Estimates, from a fitted model

For each compound: ML-estimated band gap [eV]; ML-estimated Hill shear modulus [GPa]
H16PtO0.05C5.95Cl2N2 = 3.8, 7.1
Ba2SmLuTe5 = 1.3, 20.3
Ge0.2Te0.12Pb0.88S0.8 = 0.9, 16.7
Bi0.95Cr0.05I3 = 1.6, 7.1
SrBi2Te4 = 0.33, 19.5
Li2AgBiBr5.87I0.13 = 2.3, 8.1
Mn0.1Eu2ZnGe1.9S6O = 2.4, 23.6
In2GePbSe6 = 1.6, 15.3
B2Ba2KLa3Se10 = 2.4, 18.8
Sr3Te2S = 3.6, 25.9
K0.15Na0.85I = 5.5, 8.1
Co(BiO2)2 = 2.2, 25.7
CaMnGe0.8Si1.2O6 = 4.2, 58
Ba2La0.7Nd0.3AlO5 (P21) = 5.4, 47.5
Ba2Ga2Se5 = 2.4, 18.8
CsZr0.42W1.58O6 = 3.5, 35.2